# Neural-network predictions for possibly hypothetical materials (not first-principles results)

[ML-r2SCAN] Ba2CaC6O6N6 (R-3): G = 28 GPa
[ML-r2SCAN] Nb5Ru (Pccm): G = 64 GPa
[ML-r2SCAN] Sc4SbTe3 (P-3m1): G = 38 GPa
[ML-r2SCAN] Fe4Mo3Rh (R-3m): G = 83 GPa